formula, space group, method, hole effective mass m_p* [m₀]
VCuBi3O3F13, "P2_1/c, #14", ML-r²SCAN+U, 6